Calculated results with some random noise added

We ran approximate r2SCAN on Zr-site Cu with an adjacent Zr vacancy in ZrN (rock-salt) and found that its migration barrier (in all three dimensions) is 2.91 eV.
When Ga on Si's site next to P on Si's site in diamond cubic Si [Fd-3m] is calculated with approximate HSE06, the binding energy with pair and constituents neutral is 2.34 eV.
When a vacancy left by a missing La atom adjacent to N substituting for O in hexagonal La2O3 [P-3m1] is calculated with approximate HSE06 (remark: the host may rearrange around N_O(+3); N_O(+3) may not be converged; the host may rearrange around v_La(-1)), the association energy for N_O(+3) + v_La(-1) → N_O–v_La(+2) is 4.55 eV.
When La(i)(+3) in YF3 (orthorhombic) is calculated with approximate r2SCAN (remark: In r2SCAN a form with the displaced host atom further from the guest, or the host further rearranged, lies up to 0.4 eV below the lowest compact form), the activation energy for migration (within the (1 0 0) plane) is 2.07 eV.
We ran approximate HSE06 on C on O's site next to Y on Al's site in alpha-Al2O3 [R-3c] and found that its transition level above valence band (0/-1) is 3.54 eV.
When a nearest-neighbor pair of lanthanum replacing a zirconium atom and hafnium replacing a zirconium atom in monoclinic ZrO2 is calculated with approximate HSE06 (remark: the host may rearrange around La_Zr(+2)), the fixed-charge binding energy for Hf_Zr(0) + La_Zr(+2) → Hf_Zr–La_Zr(+2) is -0.06 eV.
We ran approximate HSE06 on the nearest-neighbour configuration of a single Mg atom replacing Si and C occupying one N site in β-Si3N4 (remark: C_N–Mg_Si can rearrange into a lower defect) and found that its binding energy associated with C_N(+1) + Mg_Si(0) → C_N–Mg_Si(+1) is 0.77 eV.
When Li substituting for Mg immediately neighbouring Sc at a site normally held by Mg in rock-salt MgO is calculated with approximate HSE06, the transition level above valence band (+1/0) is -0.2 eV.